These calculated values have been blurred a little, so none is exact.

The vacancy formation energy obtained with approximate r2SCAN for Pt migration by the vacancy mechanism in Ir (Fm-3m, fcc, on Ir's site, paired with a vacancy of Ir) is about 1.60 eV.
Using approximate r2SCAN, we find that the vacancy formation energy for W migration by the vacancy mechanism in Ta (Im-3m, bcc, on Ta's site, paired with a vacancy of Ta) is 3.1 eV.
For Mn migration by the vacancy mechanism in Ti (P63/mmc, hcp, on Ti's site, paired with a vacancy of Ti), the vacancy formation energy at the approximate r2SCAN level of theory is about 2.52 eV.
For the vacancy formation energy for Ag migration by the vacancy mechanism in Nb (Im-3m, bcc, on Nb's site, paired with a vacancy of Nb), the approximate r2SCAN value is 2.73 eV.
The predicted vacancy formation energy for V_Al-mediated Mn_Al diffusion in aluminum, using approximate r2SCAN, is about 1.09 eV.
With approximate r2SCAN, the vacancy formation energy for V_Ag-mediated Nb_Ag diffusion in silver is about 0.07 eV.
Approximate r2SCAN puts the vacancy formation energy for V_Pt-mediated Si_Pt diffusion in platinum (remark: The final single points moved r2SCAN's barrier by -0.10 eV, so it depends on the k-points, or on which electronic state a run finds) at about 1.05 eV.
In approximate r2SCAN, the vacancy formation energy associated with vacancy-mediated vanadium diffusion on the Al sublattice in aluminum is about 0.53 eV.
Going by approximate r2SCAN, the vacancy formation energy for vacancy-mediated vanadium diffusion on the Cu sublattice in copper should be about 0.93 eV.
Approximate r2SCAN | V_Ni-mediated Si_Ni diffusion in nickel | vacancy formation energy | about 1.15 eV
Property: vacancy formation energy; system: V_Au-mediated Cu_Au diffusion in gold; approximate r2SCAN value: 0.14 eV.
The short answer is that the approximate r2SCAN vacancy formation energy for V_W-mediated Au_W diffusion in tungsten is 3.36 eV.
Within the approximate r2SCAN approximation, the vacancy formation energy for Ga migration by the vacancy mechanism in Nb (Im-3m, bcc, on Nb's site, paired with a vacancy of Nb) takes the value 2.91 eV.
If you need the vacancy formation energy for Mn migration by the vacancy mechanism in Cu (Fm-3m, fcc, on Cu's site, paired with a vacancy of Cu), approximate r2SCAN gives 1.33 eV.
Note that the approximate r2SCAN vacancy formation energy for V_W-mediated Ti_W diffusion in tungsten is about 3.8 eV.
With the approximate r2SCAN functional, the vacancy formation energy for Nb migration by the vacancy mechanism in W (Im-3m, bcc, on W's site, paired with a vacancy of W) works out to about 3.76 eV.
The entry for V_Au-mediated Ag_Au diffusion in gold records the approximate r2SCAN vacancy formation energy as 0.15 eV.
With the approximate r2SCAN functional, the vacancy formation energy for Zn migration by the vacancy mechanism in Nb (Im-3m, bcc, on Nb's site, paired with a vacancy of Nb) works out to 2.8 eV.
